All results below come from a machine-learned surrogate that estimates what the named method would give; none is a calculation or measurement. Some random noise has been added.

Applied to a Ru–Au defect pair (Ru_{Ge}–Au_{i}) in α-germanium, estimated HSE06 gives the complex binding energy (positive means attraction) for neutral defects as 1.7 eV.
With estimated r²SCAN, the work of separation for an overlayer of Al(001) on TaSi2(11-21) with a sheet density of 6.1e14 B atoms per cm² at the buried interface (remark: not checked against measurements) is 2.2 J/m^2.
Here the binding energy (energy released when two neutral defects form a neutral pair) for a single Be atom replacing Te and a single Ti adatom on neighbouring sites in single-layer MoTe2 is given by estimated HSE06 as about 0.3 eV.
The segregation energy (energy change on moving the dopant from inside the semiconductor to its most stable interface site) obtained with estimated r²SCAN for Se substituting for Si where NiGe meets Si(110) (remark: an idealized interface) is -2.2 eV.
The estimated r²SCAN result for the energy of segregation (dopant at the optimal interface site minus dopant in the semiconductor) of the Ni_i defect at the boundary between Ge(100) and a film of VSi2 (remark: an idealized interface) is -2.2 eV.
Entry for diamond cubic Si (Fd-3m) containing a single Cr interstitial attached to a single Al2V defect (remark: all defects neutral): estimated HSE06 interstitial trapping energy = 2.18 eV.
For an extra Ni atom between lattice sites sitting between the V3Ge (relaxed from COD 1538974) film and the Si(111) surface (remark: an idealized interface), the interfacial segregation energy expected from estimated r²SCAN is about -2.3 eV.
Estimated HSE06 | substitutional N on the Sb site paired with substitutional Si on the Ga site in GaSb | association energy (neutral pair from neutral constituents, positive = bound) | 0.3 eV
The entry for interstitial F next to interstitial Mo in rhombohedral LaAlO3 (R-3c) records the estimated HSE06 binding energy of the complex (neutral defects, positive = bound) as 4.1 eV.
Turning to W(110) on IrO2(100) with F at a coverage of 0.58 ML where the two meet (remark: this method has passed no lab check, and failed one on pairs that react), the estimated r²SCAN+rVV10 work of adhesion (energy per area to part the interface into relaxed surfaces, leaving the impurity where the energy is lower) amounts to 2.5 J/m^2.
The estimated HSE06 prediction for the binding energy (positive if they attract) (between neutral defects) of C on B's site next to interstitial Cu in cubic BAs (F-43m) is about 0.28 eV.
For the vacancy–Y complex (v_Ge–Y_Si) in zinc-blende Si0.5Ge0.5 (ordered alloy), we find the estimated HSE06 binding energy (> 0 is attractive) for neutral defects to be 2.9 eV.
The pair binding energy (energy cost of separating the pair) for neutral defects for As at the Ge position complexed with interstitial Cr in zinc-blende Si$_{0.5}$Ge$_{0.5}$ (#216, chemically ordered alloy), according to estimated HSE06, is 0.1 eV.
For the complex formed when interstitial Li joins the dopant-decorated vacancy GeV in diamond cubic Si (Fd-3m) (remark: all defects neutral), estimated HSE06 gives the interstitial-to-cluster binding energy as about 1.55 eV.
Q: What is the estimated r²SCAN interfacial dopant segregation energy for a single In atom replacing Si located at the Si(111)/Lu3Si5 boundary (remark: an idealized interface)? A: about -1.1 eV.
